formula; method; remark; density [g/cm3]
a-In0.24Ga0.13Ge0.25Se0.38; ML-r2SCAN+rVV10; a learned potential made the glass; 5.44